Machine-learning estimates, not calculations

Within surrogate r²SCAN+rVV10, a film of MoC(10-10) [P-6m2] on TmNiSb(110) [F-43m] (remark: this method failed a lab check: work of separation) is found to have a work of interfacial separation of 3.02 J/m2.

a film of Li(100) [Im-3m] on BaS$_3$(001) [P-42$_1$m] was studied in surrogate r²SCAN+rVV10 (remark: this method failed a lab check: work of separation), where its work of interfacial separation equals 3.12 J/m2.

a film of Nb$_2$C(201) [Pnma] on Tb(0001) [P6$_3$/mmc] was studied in surrogate r²SCAN+rVV10, where its work of interfacial separation equals 3.68 J/m2.

Pm-3m HoHg(100) on Im-3m Na(110) was studied in surrogate r²SCAN+rVV10, where its work of interfacial separation equals 1.08 J/m2.

Within surrogate r²SCAN+rVV10, P63/mmc Dy(10-10) on Pna21 ZnGeN2(010) (remark: this method failed a lab check: work of separation) is found to have a work of interfacial separation of 3.15 J/m2.

the interface between Sr(111) and V-terminated VB$_2$(0001) (aluminium diboride type) was studied in surrogate r²SCAN+rVV10 (remark: this method has passed no lab check, and failed one on pairs that react), where its work of separation (WoS) equals 1.89 J/m2.

a film of Ba$_2$NF(10-14) [R-3m] on SrP(10-10) [P-62m] was studied in surrogate r²SCAN+rVV10, where its work of interfacial separation equals 1.01 J/m2.

Within surrogate r²SCAN+rVV10, a film of Ge$_4$As$_2$Te$_7$(0001) [R-3m] on CaZn$_2$P$_2$(0001) [P-3m1] is found to have a work of interfacial separation of 0.48 J/m2.